Output of a DFT surrogate (not simulated directly):

We ran ML-r²SCAN on a learned potential's paths on diffusion of interstitial B in Mo₂RuB₂ in Immm (path: the easiest) and found that its migration barrier is 1.33 eV.
When O migration by the vacancy mechanism in Ca3Ga2O6 in I4/mmm (charge: -2, path: the easiest) is calculated with ML-HSE06 on a learned potential's paths, the migration barrier is 0.44 eV.
We ran ML-r²SCAN+rVV10 on a learned potential's paths on Ge vacancy (V_Ge) diffusion in FeGa₂Ge in P4₂nm (path: the easiest) and found that its migration barrier is 1.01 eV.
When diffusion of interstitial Au in YMg₂ZrAu₄ in P1 (path: the easiest) is calculated with ML-r²SCAN on a learned potential's paths, the migration barrier is 0.31 eV.